Output of a DFT surrogate for real and hypothetical materials:

[ML-r²SCAN] orthorhombic Ni5SrAs3 [Cmcm], As–Ni antisite pair, charge: 0: close anti-site pair energy = 2.71 eV
[ML-r²SCAN] monoclinic V3ScO9 [P21/m], Sc–V antisite pair, charge: 0: close anti-site pair energy = 2.15 eV
[ML-r²SCAN] orthorhombic In2MgSr3 [Cmmm], Mg–In antisite pair, charge: 0: close anti-site pair energy = 0.03 eV
[ML-r²SCAN] tetragonal Cu2Na2O3 [I41/amd], Na–Cu antisite pair, charge: 0: close anti-site pair energy = 1.33 eV
[ML-r²SCAN] orthorhombic perovskite MgNaH3, Mg–Na antisite pair, charge: 0: close anti-site pair energy = 1.08 eV
[ML-r²SCAN] cubic Ge7C [P-43m], C–Ge antisite pair, charge: 0: close anti-site pair energy = 0.87 eV
[ML-r²SCAN] orthorhombic Sc5Ge2Bi2 [Cmce], Sc–Bi antisite pair, charge: 0: close anti-site pair energy = 3.69 eV
[ML-r²SCAN] orthorhombic SrZn2Si2O7·H2O [Aea2], Sr–Zn antisite pair, charge: 0: close anti-site pair energy = 2.73 eV